Surrogate-model predictions

ML-estimated r2SCAN+rVV10 gives Pm-3m SmRh(111) on R3m MoS2(0001) (remark: this method failed a lab check: work of separation) an ideal work of separation of 1.55 J/m^2.

ML-estimated r2SCAN+rVV10 gives palladium(001) on top of rutile-structured germanium dioxide (110) (remark: this method failed a lab check: a work of adhesion's change between two substrates) an ideal work of separation of 1.25 J/m^2.

ML-estimated r2SCAN+rVV10 predicts that NbGa3(112) with a scandium monoselenide (100) overlayer has an ideal work of separation of 1.48 J/m^2.

ML-estimated r2SCAN+rVV10 gives ZrPtGe(001) with a pentatantalum trisilicide (110) overlayer an ideal work of separation of 4.42 J/m^2.

ML-estimated r2SCAN+rVV10 gives potassium magnesium fluoride (100) with a ScPt3(100) overlayer (remark: this method failed a lab check: work of separation) an ideal work of separation of 1.04 J/m^2.

ML-estimated r2SCAN+rVV10 predicts that Pm-3m TaIr3(110) on Pm-3n V3Sb(110) has an ideal work of separation of 6.84 J/m^2.

ML-estimated r2SCAN+rVV10 gives copper germanide (100) with a V3S(110) overlayer an ideal work of separation of 2.78 J/m^2.

ML-estimated r2SCAN+rVV10 gives strontium fluoride (111) with a tantalum diarsenide (20-1) overlayer (remark: this method failed a lab check: work of separation) an ideal work of separation of 0.44 J/m^2.

ML-estimated r2SCAN+rVV10 predicts that Fm-3m Au(110) on Pnma GeSe(100) (remark: this method failed a lab check: work of separation) has an ideal work of separation of 1.1 J/m^2.

ML-estimated r2SCAN+rVV10 gives indium phosphide (110) with a zirconium digermanide (010) overlayer (remark: this method failed a lab check: work of separation) an ideal work of separation of 1.54 J/m^2.

ML-estimated r2SCAN+rVV10 predicts that Fe(110) on HfSi2(101) (C49 structure) (remark: this method has passed no lab check, and failed one on pairs that react) has an ideal work of separation of 4.37 J/m^2.

ML-estimated r2SCAN+rVV10 predicts that rubidium hydride (100) with a terbium(10-10) overlayer (remark: this method failed a lab check: work of separation) has an ideal work of separation of 0.59 J/m^2.

ML-estimated r2SCAN+rVV10 predicts that iron monoboride (001) with a tantalum monoboride (010) overlayer has an ideal work of separation of 4.39 J/m^2.

ML-estimated r2SCAN+rVV10 predicts that copper indium sulfide (110) with a scandium trialuminide (110) overlayer (remark: this method failed a lab check: work of separation) has an ideal work of separation of 1.87 J/m^2.

ML-estimated r2SCAN+rVV10 gives Im-3m Nb(111) on Pm-3m ZrRu(111) an ideal work of separation of 6.2 J/m^2.

ML-estimated r2SCAN+rVV10 gives antimony selenide (100) with a tricalcium tungstate (10-1) overlayer an ideal work of separation of 0.45 J/m^2.

ML-estimated r2SCAN+rVV10 predicts that cobalt disilicide (111) with a dinickel germanide (001) overlayer has an ideal work of separation of 3.69 J/m^2.

ML-estimated r2SCAN+rVV10 predicts that Fm-3m Al(111) on Pm-3m ScF3(110) (remark: this method failed a lab check: work of separation) has an ideal work of separation of 0.33 J/m^2.

ML-estimated r2SCAN+rVV10 predicts that potassium bromide (100) with a tantalum arsenide (001) overlayer (remark: this method failed a lab check: work of separation) has an ideal work of separation of 0.26 J/m^2.

ML-estimated r2SCAN+rVV10 gives P21/c Co2Al9(101) on Pm-3m Na3OCl(110) (remark: this method failed a lab check: work of separation) an ideal work of separation of 1.29 J/m^2.

ML-estimated r2SCAN+rVV10 gives I4/m Ti5Te4(110) on F-43m GaSb(110) (remark: this method failed a lab check: work of separation) an ideal work of separation of 0.41 J/m^2.

ML-estimated r2SCAN+rVV10 predicts that LaRu2(111) with a zirconium dodecaboride (111) overlayer has an ideal work of separation of 4.53 J/m^2.

ML-estimated r2SCAN+rVV10 predicts that vanadium dihydride (110) with a copper(100) overlayer has an ideal work of separation of 2.54 J/m^2.

ML-estimated r2SCAN+rVV10 gives strontium orthotitanate (001) with a cobalt aluminide (110) overlayer (remark: this method failed a lab check: work of separation) an ideal work of separation of 0.9 J/m^2.